Calculated results with some random noise added

With approximate HSE06, we obtain for a magnesium–cadmium defect pair (Mg_In–Cd_In) in zinc blende indium phosphide [#216] a transition level above valence band (-1/-2) of 0.36 eV.

Calculations on a silicon–niobium defect pair (Si_Hf–Nb_Hf) in monoclinic hafnia [#14] with approximate HSE06 yield a transition level above valence band (-2/-3) of 5.21 eV.

With approximate HSE06, we obtain for an indium–aluminum defect pair (In_Si–Al_Si) in c-silicon a transition level above valence band (-1/-2) of 1.4 eV.

Calculations on Bi on Ge's site next to Bi on Ge's site in diamond-cubic Ge [Fd-3m] with approximate HSE06 yield a transition level above valence band (+2/0) of 0.72 eV.

With approximate HSE06, we obtain for a hydrogen–nitrogen defect pair (H_i–N_O) in bixbyite indium(III) oxide (remark: N_O–H_i(+6) is lower with its parts further apart; N_O–H_i(+6) may not be converged; N_O–H_i(+4) may not be converged; the host may rearrange around N_O–H_i(+6)) a transition level above valence band (+6/+4) of 0.07 eV.

Calculations on a vacancy–magnesium defect pair (V_P–Mg_Ga) in zinc blende gallium phosphide [#216] with approximate HSE06 yield a transition level above valence band (0/-1) of 1.26 eV.

With approximate HSE06, we obtain for N on O's site next to Si on Zr's site in monoclinic ZrO2 [P21/c] a transition level above valence band (+2/-1) of 2.72 eV.

With approximate HSE06, we obtain for a tungsten–silicon defect pair (W_Hf–Si_Hf) in monoclinic HfZrO4 (HZO) [#7] (an ordered alloy) a transition level above valence band (+1/0) of 3.98 eV.

With approximate HSE06, we obtain for a zinc–tantalum defect pair (Zn_Sn–Ta_Sn) in rutile tin dioxide [#136] a transition level above valence band (0/-1) of 1.02 eV.

Calculations on nitrogen incorporated on the oxygen sublattice in tetragonal ZrSiO4 (zirconium silicate) [#141] with approximate HSE06 (remark: N_O(+5) can rearrange into a lower defect; N_O(+5) may not be converged; the host may rearrange around N_O(+4); the host may rearrange around N_O(+5)) yield a transition level above valence band (+5/+4) of 1.06 eV.

Calculations on a vacancy–chlorine defect pair (V_Se–Cl_Se) in 2H-tungsten diselenide with approximate HSE06 yield a transition level above valence band (0/-1) of 0.84 eV.

With approximate HSE06, we obtain for F on O's site next to Ti on Hf's site in HfSiO4 [I41/amd] a transition level above valence band (0/-1) of 5.72 eV.